Estimates for ideal, clean interfaces

Pm-3n V3Si(110) on Pna21 BiInO3(100)
functional: ML-r2SCAN+rVV10
remark: this method failed a lab check: work of separation
work of separation: 3.42 J/m²